## TaMg2As3 in Pbcn
ML-DFT-HSE06 results
predicted VBM–CBM gap: 0.05 eV

## VCeNa2F8 in P2/m
ML-DFT-HSE06 results
predicted VBM–CBM gap: 2.83 eV